According to ML-RPBE, the (101) surface of ThHfO2 (space group Pnma) has an Ead of C using RPBE of 1.27 eV.
According to an ML model of the study of adsorption in HSE06+D4 (starting from r2SCAN's structures), the (001) face of orthorhombic Sc5Pt2Au2 (space group Cmce, no. 64) has a ΔE_Cl* (HSE06+D4) of -3.01 eV.
At the ML-RPBE level, the (100) face of monoclinic Ca2CuAs (space group P21/m, no. 11) shows an Ead of H using RPBE of -0.29 eV.
According to ML-RPBE, the (110) face of orthorhombic Sc5Si6 (space group Cmmm, no. 65) has an Ead of S using RPBE of -1.94 eV.
According to an ML model of the study of adsorption in HSE06 (starting from r2SCAN's structures), the (10-10) face of hexagonal InTh3N2 (space group P63/mmc, no. 194) has a HSE06 ΔE_ads(N) of -1.85 eV.
At the ML-r²SCAN level, the (111) face of cubic In7AlSb8 (space group F-43m, no. 216) shows an energy of hydrogen adsorption with the regularized-restored SCAN (r²SCAN) functional of 0.19 eV.
At the ML model of the study of adsorption in HSE06 (starting from r2SCAN's structures) level, the (100) face of cubic Hf3Te4W2O24 (space group P213, no. 198) shows a HSE06 adsorption energy of NH3 of -1.93 eV.
At the ML-RPBE level, the (001) surface of PbAu15In8Te32 (space group Cm) shows an Ead of H using RPBE of -0.04 eV.
At the ML-RPBE level, the (100) face of cubic BiPtSe (space group P213, no. 198) shows an Ead of H using RPBE of -0.16 eV.
At the ML-RPBE level, the (010) face of orthorhombic HfTi4Se8 (space group Cmce, no. 64) shows an Ead of N using RPBE of 0.27 eV.
According to ML-RPBE, the (010) face of orthorhombic RhPdSb (space group Pnma, no. 62) has an Ead of S using RPBE of -0.83 eV.
According to ML-RPBE, the (110) face of tetragonal WGe2 (tungsten digermanide) (space group I4/mmm, no. 139) has an adsorption energy of CO calculated with the RPBE functional of -1.79 eV.